These calculated values have been blurred a little, so none is exact

We ran approximate HSE06 on the Lu_Hf-Mg_Hf complex in monoclinic HfO2 (P21/c) (remark: the host may rearrange around Lu_Hf–Mg_Hf(+2); the host may rearrange around Mg_Hf(+1)) and found that its binding energy (positive if they attract) (Lu_Hf(+1) + Mg_Hf(+1) → Lu_Hf–Mg_Hf(+2)) is 0.67 eV.